Predictions of a model fitted to DFT for real and hypothetical materials (not simulated directly).

According to ML-r²SCAN, PdCu<sub>5</sub>Si<sub>2</sub> (space group Immm) has a Drude plasma frequency of 6.3 eV.